Crystal, Theory, Remark, per-atom formation energy [eV/atom]
amorphous Al54Si23Y23 oxide, ML-DFT-r2SCAN, a learned potential made the glass, -3.24
amorphous Si41Ta35Ti13Y11 oxynitride with 31% N, ML-DFT-r2SCAN, a learned potential made the glass, -2.39
S66Sb19Si7Te8 glass, ML-r2SCAN+D3, a learned potential made the glass, -0.21
Si0.88Mg0.12OxNy glass (N/(N+O) = 0.26), ML-DFT-r2SCAN, a learned potential made the glass, -2.34